Calculated results with some random noise added

Q: What does approximate r2SCAN give for Ga in interstitial configuration [+1] in BeO (P63mc) (wurtzite)?
A: The diffusion barrier (within the (0 0 1) plane) is 1.2 eV.

Q: What does approximate r2SCAN give for Cu migration by the vacancy mechanism in ZnO (P63mc) (wurtzite, on Zn's site, paired with a vacancy of Zn, charge -2, unpaired electrons: 1)?
A: The diffusion barrier (within the (0 0 1) plane) is 1.01 eV.

Q: What does approximate r2SCAN give for interstitial Br atoms in charge state +1 in cubic BN?
A: The long-range migration barrier (in all three dimensions) is 5.92 eV.

Q: What does approximate r2SCAN give for Hf_int [+1] in zinc-blende GaAs (unpaired electrons: 3) (remark: The search reached its limit of time before it had tried every likely hop, so a lower path is likelier than usual; If the spin changes on the way, to 1 unpaired electrons, the barrier in r2SCAN could be as low as 0.88 eV)?
A: The migration barrier (in all three dimensions) is 1.62 eV.

Q: What does approximate r2SCAN give for Sb migration by the interstitial mechanism in HfZrO4 (Pc) (ordered ferroelectric, charge -1) (remark: In r2SCAN a form with the displaced host atom further from the guest, or the host further rearranged, lies up to 0.4 eV below the lowest compact form)?
A: The migration barrier (along [0 0 1]) is 1 eV.

Task: estimate the approximate HSE06 result for Zr on interstitial sites in the +2 charge state in θ-Al2O3.
Answer: energy barrier for diffusion (excluding formation) (along [0 0 1]) 1.62 eV

Q: What does approximate r2SCAN give for mobile interstitial Fe carrying total charge +1 in litharge-type SnO (unpaired electrons: 3)?
A: The kinetic barrier to long-range diffusion (within the (0 0 1) plane) is 0.57 eV.

Q: What does approximate r2SCAN give for As migration by the interstitial mechanism in ZnSe (F-43m) (zinc-blende, charge -1) (remark: In r2SCAN, at the highest saddle, a mostly filled level lies 0.18 eV above the host's conduction edge, so with that method's gap the defect may not hold this charge there)?
A: The migration barrier (in all three dimensions) is 0.57 eV.

Task: estimate the approximate r2SCAN result for interstitial Ta atoms, q = +2 in Sc2O3 (bixbyite, unpaired electrons: 3) (remark: If the spin changes on the way, to 1 unpaired electrons, the barrier in r2SCAN could be as low as 2.02 eV; If the spin changes on the way, to 1 unpaired electrons, the barrier in HSE06 could be as low as 2.12 eV).
Answer: kinetic barrier to long-range diffusion (in all three dimensions) 1.77 eV

Task: estimate the approximate r2SCAN result for P(i) in charge state +1 in InGaAs2 (P-4m2) (ordered zinc-blende).
Answer: hopping barrier for long-range diffusion (within the (0 0 1) plane) 0.24 eV

Q: What does approximate HSE06 give for S migration by the vacancy mechanism in ZrSiO4 (I41/amd) (zircon-type, on O's site, paired with a vacancy of O, charge 0) (remark: At the highest saddle the closed shell isn't the lowest electronic state)?
A: The migration barrier (in all three dimensions) is 4.4 eV.

Task: estimate the approximate r2SCAN result for C in interstitial configuration carrying total charge +4 in TiO2 (I41/amd) (anatase).
Answer: hopping barrier for long-range diffusion (in all three dimensions) 1.66 eV